wurtz-stannite Ag2CdSiS4, V_{Si} defect / ML-r²SCAN+rVV10 with HSE06 band edges (remark: further charges may be stable) / transition level above valence band (0/-1): 1.27 eV
Sn(NO3)2 (P21/c), O vacancy / ML-r²SCAN with HSE06 band edges (remark: further charges may be stable) / transition level above valence band (0/-1): 3.32 eV
monoclinic LiCuCO3 (#14), H_{i} defect / ML-r²SCAN with HSE06 band edges (remark: further charges may be stable) / transition level above valence band (0/-1): 1.60 eV
cubic ZnSe (#216), Co_{Zn} defect / ML-DFT-HSE06 (remark: further charges may be stable) / transition level above valence band (0/-1): 2.27 eV
Rb2ZnH4 (Pnma), interstitial Zn / ML-r²SCAN with HSE06 band edges (remark: further charges may be stable) / transition level above valence band (0/-1): 4.24 eV
YC3N5 (Pmmn), Y vacancy / ML-r²SCAN with HSE06 band edges (remark: further charges may be stable) / transition level above valence band (0/-1): 1.16 eV
orthorhombic Ba2BeAs2 (#72), Mg_{Be} defect / ML-DFT-HSE06 (remark: further charges may be stable) / transition level above valence band (0/-1): 1.38 eV
tetragonal BaMgAsF (#129), Ge_{As} defect / ML-DFT-HSE06 (remark: further charges may be stable) / transition level above valence band (0/-1): 1.00 eV
double perovskite Sr2YbNbO6, H_{i} defect / ML-r²SCAN with HSE06 band edges (remark: further charges may be stable) / transition level above valence band (0/-1): 4.09 eV
ScTaO4 (P-4m2), W on Ta's site / ML-r²SCAN with HSE06 band edges (remark: further charges may be stable) / transition level above valence band (0/-1): 4.25 eV
triclinic MgGe2O5 (#2), Li_{Mg} defect / ML-DD-RSH-CAM (remark: further charges may be stable) / transition level above valence band (0/-1): 2.29 eV
orthorhombic Ca2SiTe4 (#62), Bi_{Si} defect / ML-r²SCAN+rVV10 with HSE06 band edges (remark: further charges may be stable) / transition level above valence band (0/-1): 0.96 eV
triclinic NbS3 (#2), P_{S} defect / ML-DD-RSH-CAM (remark: further charges may be stable) / transition level above valence band (0/-1): 0.94 eV
hexagonal La3CuGeS7 (#173), B_{Ge} defect / ML-DFT-HSE06 (remark: further charges may be stable) / transition level above valence band (0/-1): 0.33 eV
Ga2AlN3 (Imm2), B on N's site / ML-DFT-HSE06 (remark: further charges may be stable) / transition level above valence band (0/-1): 2.14 eV
orthorhombic CaAl4S7 (#31), V_{S} defect / ML-r²SCAN with HSE06 band edges (remark: further charges may be stable) / transition level above valence band (0/-1): 3.86 eV
hexagonal SrAs (#189), Ge_{As} defect / ML-r²SCAN+rVV10 with HSE06 band edges (remark: further charges may be stable) / transition level above valence band (0/-1): 0.51 eV
La2Cu2O2TeS (P4mm), Al on La's site / ML-r²SCAN with HSE06 band edges (remark: further charges may be stable) / transition level above valence band (0/-1): 1.56 eV
orthorhombic Y3O4Br (#63), Cl_{O} defect / ML-r²SCAN with HSE06 band edges (remark: further charges may be stable) / transition level above valence band (0/-1): 5.48 eV
monoclinic celsian BaAl2Si2O8, Al_{Si} defect / ML-r²SCAN with HSE06 band edges (remark: further charges may be stable) / transition level above valence band (0/-1): 1.62 eV
BeZnSn2As4 (I-4), Sb on Sn's site / ML-DFT-HSE06 (remark: further charges may be stable) / transition level above valence band (0/-1): 1.26 eV
monoclinic Li3SbO4 (#13), W_{Sb} defect / ML-DFT-HSE06 (remark: further charges may be stable) / transition level above valence band (0/-1): 4.79 eV
Mg4ZnO5 (C2/m), Li on Mg's site / ML-r²SCAN with HSE06 band edges (remark: further charges may be stable) / transition level above valence band (0/-1): 0.99 eV
cubic RuTe2, Sb_{Te} defect / ML-r²SCAN with HSE06 band edges (remark: further charges may be stable) / transition level above valence band (0/-1): 0.08 eV